Estimates for ideal, clean interfaces

{"compound": "Fm-3m Cu(111) on P63mc PbI2(0001)", "method": "surrogate r2SCAN+rVV10", "remark": "this method failed a lab check: work of separation", "work of separation per unit area [J m⁻²]": 0.4}
{"compound": "NiAl(110)/TiAl(001) interface", "method": "surrogate r2SCAN+rVV10", "work of separation per unit area [J m⁻²]": 4.1}
{"compound": "NbC(100)/MgF₂(100) interface", "method": "surrogate r2SCAN+rVV10", "remark": "this method failed a lab check: work of separation", "work of separation per unit area [J m⁻²]": 0.4}
{"compound": "SrSn₂As₂(0001)/Ta₂N(11-2-1) interface", "method": "surrogate r2SCAN+rVV10", "work of separation per unit area [J m⁻²]": 1.4}
{"compound": "Sb(0001)/ZrW₂(110) interface", "method": "surrogate r2SCAN+rVV10", "work of separation per unit area [J m⁻²]": 2.7}
{"compound": "Fd-3m Bi2Ir2O7(110) on Fm-3m HfN(100)", "method": "surrogate r2SCAN+rVV10", "work of separation per unit area [J m⁻²]": 3.3}
{"compound": "PtGe(101)/Ni(100) interface", "method": "surrogate r2SCAN+rVV10", "work of separation per unit area [J m⁻²]": 3.5}
{"compound": "NdMg₂(111)/ZrB₂(0001) interface", "method": "surrogate r2SCAN+rVV10", "work of separation per unit area [J m⁻²]": 4}
{"compound": "Nb₅N₆(10-12)/triclinic HfZrO₄(101) [baddeleyite (-101)] interface", "method": "surrogate r2SCAN+rVV10", "remark": "this method failed a lab check: work of separation", "work of separation per unit area [J m⁻²]": 2.5}
{"compound": "Fm-3m Ir(110) on R-3m KNdS2(10-11)", "method": "surrogate r2SCAN+rVV10", "remark": "this method failed a lab check: work of separation", "work of separation per unit area [J m⁻²]": 1.6}
{"compound": "LaMg₂(111)/FeSn(10-10) interface", "method": "surrogate r2SCAN+rVV10", "work of separation per unit area [J m⁻²]": 2.2}
{"compound": "HoHg(110)/t-HfO₂(001) interface", "method": "surrogate r2SCAN+rVV10", "remark": "this method failed a lab check: work of separation", "work of separation per unit area [J m⁻²]": 1.9}
{"compound": "PaN(100)/Cu(110) interface", "method": "surrogate r2SCAN+rVV10", "work of separation per unit area [J m⁻²]": 2.2}
{"compound": "Co₂FeGa(111)/TaSe₃(10-1) interface", "method": "surrogate r2SCAN+rVV10", "work of separation per unit area [J m⁻²]": 1.6}
{"compound": "R-3m CdCN2(01-12) on R-3m CaCN2(01-12)", "method": "surrogate r2SCAN+rVV10", "work of separation per unit area [J m⁻²]": 1.2}
{"compound": "TiAl(101)/CoSi₂(110) interface", "method": "surrogate r2SCAN+rVV10", "remark": "this method has passed no lab check, and failed one on pairs that react", "interface separation energy [J m⁻²]": 3.6}
{"compound": "P4/mmm NbRu(111) on I4/mmm In(001)", "method": "surrogate r2SCAN+rVV10", "work of separation per unit area [J m⁻²]": 3.1}
{"compound": "Os(0001)/ZnF₂(110) interface", "method": "surrogate r2SCAN+rVV10", "remark": "this method failed a lab check: a work of adhesion's change between two substrates", "interface separation energy [J m⁻²]": 0.8}
{"compound": "IrO₂(100)/CoSi₂(110) interface", "method": "surrogate r2SCAN+rVV10", "work of separation per unit area [J m⁻²]": 3.7}
{"compound": "PtSn(10-10)/Ni₃C(10-14) interface", "method": "surrogate r2SCAN+rVV10", "work of separation per unit area [J m⁻²]": 3.1}
{"compound": "F-43m ZnS(110) on Cmc21 Rb2S3(100)", "method": "surrogate r2SCAN+rVV10", "work of separation per unit area [J m⁻²]": 0.6}
{"compound": "C2/m Pt3Si(11-1) on Fdd2 PdF4(010)", "method": "surrogate r2SCAN+rVV10", "remark": "this method failed a lab check: work of separation", "work of separation per unit area [J m⁻²]": 3.4}
{"compound": "Ru(10-10)/PtS(110) interface", "method": "surrogate r2SCAN+rVV10", "remark": "this method failed a lab check: work of separation", "work of separation per unit area [J m⁻²]": 3}
{"compound": "NiB(110)/MoSi₂(101) interface", "method": "surrogate r2SCAN+rVV10", "work of separation per unit area [J m⁻²]": 3.3}
{"compound": "SrRuO₃(100)/CoSi(110) interface", "method": "surrogate r2SCAN+rVV10", "work of separation per unit area [J m⁻²]": 2.2}
{"compound": "I-4 ZnIn2Se4(100) on F-43m SiGe(110)", "method": "surrogate r2SCAN+rVV10", "work of separation per unit area [J m⁻²]": 1.1}
{"compound": "ZrB₁₂(100)/Ni₂Ge(001) interface", "method": "surrogate r2SCAN+rVV10", "work of separation per unit area [J m⁻²]": 4.1}
{"compound": "NbP(101)/NaRhO₂(10-14) interface", "method": "surrogate r2SCAN+rVV10", "remark": "this method failed a lab check: work of separation", "work of separation per unit area [J m⁻²]": 2}
{"compound": "Ba₂ZnN₂(001)/Te(10-10) interface", "method": "surrogate r2SCAN+rVV10", "work of separation per unit area [J m⁻²]": 0.7}
{"compound": "BaAu₂P₄(001)/MgF₂(110) interface", "method": "surrogate r2SCAN+rVV10", "work of separation per unit area [J m⁻²]": 0.5}
{"compound": "Bi₂Te₃(0001)/BaMg₂Bi₂(0001) interface", "method": "surrogate r2SCAN+rVV10", "work of separation per unit area [J m⁻²]": 0.4}
{"compound": "Zn(0001)/ZnO(11−20) interface", "method": "surrogate r2SCAN+rVV10", "remark": "this method failed a lab check: a work of adhesion's change between two substrates", "interface separation energy [J m⁻²]": 1}